Predictions of a model fitted to DFT for materials that may not exist (not simulated directly).

tetragonal La₂MnScO₆ [P4̄2₁m] by ML-r²SCAN+U => elastic constant C13 115 GPa
tetragonal In₆TaS₂ [I4mm] by ML-r²SCAN => elastic constant C13 31 GPa
monoclinic C₈H₂₄Cl₂N₄ [P2₁/c] by ML-r²SCAN+rVV10 => elastic constant C13 11 GPa
Ba3Al2NO9 [P63mc] by ML-r²SCAN+U => elastic constant C13 53 GPa
Mg16Sn7BN8 [P-6m2] by ML-r²SCAN => elastic constant C13 23 GPa
rhombohedral CaV(BO₃)₂ [R3̄] by ML-r²SCAN => elastic constant C13 78 GPa
MgPd4In3 [I4mm] by ML-r²SCAN => elastic constant C13 113 GPa
YGa2La [P4/mmm] by ML-r²SCAN => elastic constant C13 46 GPa
orthorhombic BaRh₃Ge₂ [Imma] by ML-r²SCAN => elastic constant C13 100 GPa
Ga4Ni12Sn9Pd40Pt3Pb2 [P3m1] by ML-r²SCAN => elastic constant C13 119 GPa
tetragonal TiTaNi₄ [P4/mmm] by ML-r²SCAN => elastic constant C13 149 GPa
rhombohedral CaSn(GaO₃)₂ [R3̄] by ML-r²SCAN => elastic constant C13 56 GPa
trigonal Y₂ZrP₃ [P3̄m1] by ML-r²SCAN => elastic constant C13 70 GPa
orthorhombic CaTiIr₂Ag [Imm2] by ML-r²SCAN => elastic constant C13 102 GPa
Ba3NbGe6 [P21/c] by ML-r²SCAN => elastic constant C13 29 GPa
orthorhombic Sr₃Pt₄In₄ [Immm] by ML-r²SCAN => elastic constant C13 59 GPa